# Neural-network predictions for real and hypothetical materials

compound & method & remark & result \\
\hline
In0.125Ga0.875Sb/CdS0.25Se0.75 on InAs0.625P0.375(001) & ML-HSE06 with spin–orbit coupling & this method failed a lab check & valence band offset ΔEv (positive if lower in CdS0.25Se0.75) 1.7 eV \\
In0.25Al0.3125Ga0.4375As–InAlP (In content 75%) heterointerface, pseudomorphic on ZnTe(001) & ML-HSE06 with spin–orbit coupling & this method failed a lab check & valence band offset ΔEv (positive if lower in In0.75Al0.25P) 0.4 eV \\
SiGe (Ge content 96.875%)–MgSSe (Se content 75%) heterointerface, pseudomorphic on GaAs(110) & ML-HSE06 with spin–orbit coupling & this method failed a lab check & valence band offset ΔEv (positive if lower in MgS0.25Se0.75) 2.4 eV \\
In0.3125Al0.6875As0.1875P0.8125–SiGe (Ge content 37.5%) heterointerface, pseudomorphic on GaAs(110) & ML-HSE06 with spin–orbit coupling & this method failed a lab check & valence band offset ΔEv (positive if lower in Si0.625Ge0.375) -0.9 eV \\
In0.5Ga0.5As0.9375Sb0.0625–AlP heterointerface, pseudomorphic on InP(001) & ML-HSE06 with spin–orbit coupling & this method failed a lab check & valence band offset ΔEv (positive if lower in AlP) 0.7 eV \\
In0.9375Ga0.0625As0.75P0.25–InGaSb (In content 25%) heterointerface, pseudomorphic on Al0.3125Ga0.6875Sb(001) & ML-HSE06 with spin–orbit coupling & this method failed a lab check & valence band offset ΔEv (positive if lower in In0.25Ga0.75Sb) -0.7 eV \\
In0.3125Ga0.6875As0.75P0.25–InGaP (In content 37.5%) heterointerface, pseudomorphic on In0.1875Al0.8125As(001) & ML-HSE06 with spin–orbit coupling & this method failed a lab check & valence band offset ΔEv (positive if lower in In0.375Ga0.625P) 0.3 eV \\
In0.5Al0.3125Ga0.1875P–In0.0625Al0.9375As0.1875P0.8125 heterointerface, pseudomorphic on GaAs(001) & ML-HSE06 with spin–orbit coupling & this method failed a lab check & valence band offset ΔEv (positive if lower in In0.0625Al0.9375As0.1875P0.8125) 0.1 eV \\
InGaAs (In content 43.75%)–Cd0.375Mg0.625S0.875Te0.125 heterointerface, pseudomorphic on In0.75Al0.25P0.9375Sb0.0625(110) & ML-HSE06 with spin–orbit coupling & this method failed a lab check & valence band offset ΔEv (positive if lower in Cd0.375Mg0.625S0.875Te0.125) 1.4 eV \\
In0.75Al0.25As0.8125P0.1875–AlAsSb (Sb content 50%) heterointerface, pseudomorphic on GaAs(110) & ML-HSE06 with spin–orbit coupling & this method failed a lab check & valence band offset ΔEv (positive if lower in AlAs0.5Sb0.5) -0.2 eV \\
In0.8125Ga0.1875As0.6875P0.3125–In0.125Al0.8125Ga0.0625As heterointerface, pseudomorphic on GaAs(001) & ML-HSE06 with spin–orbit coupling & this method failed a lab check & valence band offset ΔEv (positive if lower in In0.125Al0.8125Ga0.0625As) 0.5 eV \\
GaAs–GeSn (Sn content 6.25%) heterointerface, pseudomorphic on Al0.9375Ga0.0625As(001) & ML-HSE06 with spin–orbit coupling & this method failed a lab check & valence band offset ΔEv (positive if lower in Ge0.9375Sn0.0625) -0.7 eV \\